# A fitted model's guesses for known or invented materials (not calculations)

crystal, symmetry, case, method, energy to exchange two nearby atoms [eV]
Cu3Ta, P4/nmm, "Ta_Cu + Cu_Ta antisite pair, charge: 0", ML-DFT-r2SCAN, 1.72
Zn2AsP6N13, P63/m, "As_Zn + Zn_As antisite pair, charge: 0", ML-DFT-r2SCAN, 2.83
Hf3OS5, Cm, "Hf_S + S_Hf antisite pair, charge: 0", ML-DFT-r2SCAN, 9.02
AlHg2KTe4, I222, "Al_K + K_Al antisite pair, charge: 0", ML-r²SCAN+rVV10, 2.54